Crystal, Symmetry, System, Functional, Remark, Result
ZnSc4Zr(AsO4)6, Cm, -, ML-DFT (r2SCAN), -, B_0 108 GPa
Mn2S(LiS3), P21/c, -, ML-r2SCAN+U and HSE06, -, static k value 17.4
NaSr5GeSe5, P2, Li_Sr, ML-r2SCAN with HSE06 band edges, further charges may be stable, (0/-) thermodynamic transition level above the valence band edge 0.58 eV
(301)-oriented Cs6Rb4Br5F25 surface, P21/m, -, ML-r2SCAN+rVV10, -, E_vac − E_VBM 6.06 eV
Sc4C3, I-43d, Zr on Sc's site, ML-r2SCAN with HSE06 band edges, further charges may be stable, (+/0) thermodynamic transition level above the valence band edge 0.99 eV
SnBi, Fm-3m, -, ML-DFT (PBEsol), -, rigidity modulus 20.1 GPa
Mg14MnTiO16, Pmmm, -, ML-r2SCAN+U, -, optical dielectric constant 3.28
"Lu2Ti2O7 (110) (Fd-3m)/ThNiSn (110) (F-43m) heterointerface, lattice match 3", -, -, ML-r2SCAN+rVV10 with HSE06 band edges, -, valence band offset ΔE_v (positive if lower in ThNiSn) -3.78 eV
CaTiSiO5, C2/c, Li on Ca's site, ML-r2SCAN with HSE06 band edges, further charges may be stable, (0/-) thermodynamic transition level above the valence band edge 1.24 eV
(221)-oriented Fe3InO surface, Pm-3m, -, ML-DFT (r2SCAN), -, γ_surf 1.10 J/m²
Zr7Co2Au2, Imm2, -, ML-DFT (r2SCAN), -, ω_p 2.30 eV
largely disordered CdSc/a-HfO2 interface, -, -, ML-DFT (r2SCAN), a learned potential made the glass; this method failed a lab check, effective workfunction Φ_eff 3.41 eV
Ti2V2CrSnO9, Pca21, -, ML-DFT (r2SCAN), -, effective hole mass 10.3 mₑ
(101)-oriented Ru2AgGa2 surface, I41/amd, -, ML-RPBE, -, DFT-RPBE adsorption energy E_ads of O 0.34 eV
SnNi2Te2 homobilayer, -, -, ML-r2SCAN+rVV10, this method failed a lab check, interfacial work of separation 0.454 J/m²
CaY2Mg2, Cmcm, (111) surface, ML-RPBE, -, DFT-RPBE adsorption energy E_ads of H -0.82 eV